Q: What does ML-r2SCAN meta-GGA give for the Ca4 Ir7 Sn6 (211) surface (Im-3m, No. 229)?
A: The specific surface energy is 1.29 J/m^2.

Task: estimate the ML-r2SCAN+rVV10 with HSE06 band edges result for the Mo(111)–1L TiS3 interface (remark: this method failed a lab check).
Answer: ΦBn 0.05 eV

Q: What does ML-r2SCAN+rVV10 with HSE06 band edges give for the TaO2(100) [P42/mnm]/CaSb2O6(11-20) [P-31m] interface (remark: this method failed a lab check)?
A: The ΦBn is 0.60 eV.

Task: estimate the ML-r2SCAN meta-GGA result for Am1 Cs5 O6 (C2/m, No. 12).
Answer: predicted bandgap 0.73 eV

Task: estimate the ML-r2SCAN meta-GGA result for Zn on an a-SiO2 substrate (remark: a learned potential made the glass).
Answer: rigid work of separation 0.21 J/m^2

Task: estimate the ML-r2SCAN meta-GGA result for a neutral copper vacancy (V_Cu) in Cu2 S4 Si1 Sr1 (I-42m, No. 121) (Cu-rich).
Answer: energy of formation 0.01 eV

Task: estimate the ML-r2SCAN+rVV10 result for R-3 CaPtF6(01-12) on P63/mmc WSe2(0001) (remark: this method failed a lab check).
Answer: separation work 0.22 J/m^2

Q: What does ML-r2SCAN meta-GGA give for SrPdRhO6 (P312)?
A: The electron band mass is 9.4 mₑ.

Q: What does ML-r2SCAN meta-GGA give for Ga1 In15 Sn4 (P4/mmm, No. 123)?
A: The formation enthalpy is 0.08 eV per atom.

Task: estimate the ML-r2SCAN meta-GGA result for Au4 B2 In1 Sr1 (P2/m, No. 10).
Answer: predicted bandgap 0.00 eV

Q: What does ML-r2SCAN meta-GGA give for the (2-1-13) surface of Ca3GeO3 (R-3)?
A: The specific surface energy is 0.72 J/m^2.

Task: estimate the ML-r2SCAN meta-GGA result for Mg3 Pt2 Sr1 (Cmcm, No. 63).
Answer: incompressibility 64 GPa

Q: What does ML-r2SCAN with HSE06 band edges give for platinum at the boron position (Pt_B) in B1 Cu1 Se2 (I-42d, No. 122) (remark: further charges may be stable)?
A: The (0/-) defect level above the top of the valence band is 0.95 eV.

Task: estimate the ML-r2SCAN meta-GGA result for Ga in Cu at 750 K.
Answer: ΔG_seg (bulk → GB) -0.22 eV

Task: estimate the ML-r2SCAN meta-GGA result for SrRhIrAs2 (I-4m2).
Answer: predicted bandgap 0.00 eV

Q: What does ML-r2SCAN meta-GGA give for Ca1 Ge1 O6 Sr1 Ti1 (Pc, No. 7)?
A: The shear modulus μ is 109 GPa.